Rough figures, taken from calculations and perturbed at random

diamond cubic Si in Fd-3m, #227, substitutional Al adjacent to substitutional B; approximate HSE; association energy (energy released on pairing) for Al_Si′ + B_Si′ + h⁺ → (Al_Si–B_Si)′ 0.28 eV
monoclinic HfO2 in P21/c, Sr on Hf's site next to Ti on Hf's site; approximate HSE (remark: the host may rearrange around Sr_Hf–Ti_Hf(0); the host may rearrange around Sr_Hf(0)); association energy (energy released on pairing) for neutral defects 0.09 eV
4H-SiC, Si-site As adjacent to Si-site Ga; approximate HSE; association energy (energy released on pairing) for p-type limit, E_F = E_v 0.22 eV
2H-WS2 in P63/mmc, Mo on W's site next to a vacancy of W; approximate HSE; association energy (energy released on pairing) for Mo_W× + V_W′′ → (Mo_W–V_W)′′ -0.13 eV
diamond-cubic Ge in Fd-3m, C on Ge's site next to S on Ge's site; approximate HSE; association energy (energy released on pairing) for C_Ge× + S_Ge× → (C_Ge–S_Ge)× 0.56 eV
wurtzite GaN in P6₃mc, #186, N-site P adjacent to a Ga vacancy; approximate HSE (remark: P_N–v_Ga(0) can rearrange into a lower defect; P_N–v_Ga can rearrange into a lower defect); association energy (energy released on pairing) for neutral defects 2.54 eV
ZrHfO₄ in Pc, #7, oxygen divacancy, atomically ordered alloy; approximate HSE; association energy (energy released on pairing) for V_O•• + V_O•• → (V_O–V_O)•••• -0.08 eV
rutile SnO₂, O-site F adjacent to O-site N; approximate HSE; association energy (energy released on pairing) for E_F = E_v + E_g/2 0.16 eV